Surrogate-model predictions

Diffusion of N-site Ag via N vacancies in WC-type NTa was studied in ML-estimated DFT-r2SCAN, where its migration barrier equals 4.76 eV.
Within estimated DFT-HSE06, substitutional F on the O site neighboring the C interstitial in quartz (O2Si) (P3221, no. 154) is found to have a binding energy (positive if they attract) (F_O(+1) + C_i(0) → F_O–C_i(+1)) of 1.68 eV.
Ag on C's site next to B on Si's site in 3C-SiC (F-43m) was studied in estimated DFT-HSE06, where its binding energy (positive if they attract) (Ag_C(+1) + B_Si(-1) → Ag_C–B_Si(0)) equals 2.59 eV.
Within ML-predicted DFT-HSE06, substitutional B on the Al site neighboring substitutional Zn on the Al site in alpha-Al2O3 (remark: shallow levels aren't counted) is found to have a transition level above valence band (+2/+1) of 0.27 eV.
Substitutional Cu on the Ca site neighboring substitutional Hf on the Ca site in cubic CaF2 was studied in surrogate DFT-HSE06, where its binding energy (positive if they attract) (between neutral defects) equals 5.3 eV.
Diffusion of Ga-site Re via Ga vacancies in zincblende GaSb (singly negative) was studied in ML-estimated DFT-r2SCAN, where its migration barrier equals 1.87 eV.
Within ML-predicted DFT-HSE06, Hf migration by the vacancy mechanism in ZnSe (F-43m) (zinc-blende, on Zn's site, paired with a vacancy of Zn, charge 0) is found to have a migration barrier of 1.62 eV.
Within ML-predicted DFT-HSE06, substitutional Al on the Zr site neighboring substitutional Ta on the Zr site in monoclinic O2Zr (P21/c, no. 14) (remark: shallow levels aren't counted) is found to have a transition level above valence band (+1/0) of 0.71 eV.
Substitutional Al on the Hf site neighboring substitutional Ba on the Hf site in monoclinic ordered Hf0.5Zr0.5O2 (Pc, no. 7) (an ordered alloy) was studied in surrogate DFT-HSE06, where its binding energy (positive if they attract) (Fermi level at mid-gap) equals 0.38 eV.
Within ML-DFT-r2SCAN, F(i) migration in cuprite Cu2O (singly positive) is found to have a migration barrier of 0.89 eV.
Within ML-DFT-HSE06, substitutional C on the O site neighboring a native O interstitial in rutile GeO2 (P42/mnm, no. 136) is found to have a binding energy (positive if they attract) (C_O(0) + O_i(0) → C_O–O_i(0)) of 2.08 eV.
Within surrogate DFT-HSE06, substitutional Be on the Al site neighboring substitutional Sn on the Al site in wurtzite AlN (P63mc, no. 186) (remark: shallow levels aren't counted) is found to have a transition level above valence band (0/-2) of 4.96 eV.
Ga on Si's site next to a vacancy of Si in β-Si3N4 (P63/m) was studied in ML-predicted DFT-HSE06, where its binding energy (positive if they attract) (Ga_Si(-1) + v_Si(-4) → Ga_Si–v_Si(-5)) equals -1.81 eV.
Within estimated DFT-HSE06, Al on Sn's site next to Y on Sn's site in alpha-SnO (P4/nmm) is found to have a binding energy (positive if they attract) (Al_Sn(-1) + Y_Sn(+1) → Al_Sn–Y_Sn(0)) of 0.34 eV.
Within ML-predicted DFT-HSE06, substitutional Ge on the Zn site neighboring substitutional La on the Zn site in wurtzite OZn is found to have a binding energy (positive if they attract) (Fermi level at mid-gap) of -0.77 eV.
Substitutional S on the O site neighboring a native O interstitial in monoclinic Ga2O3 was studied in ML-predicted DFT-HSE06, where its binding energy (positive if they attract) (S_O(+4) + O_i(0) → S_O–O_i(+4)) equals 2.26 eV.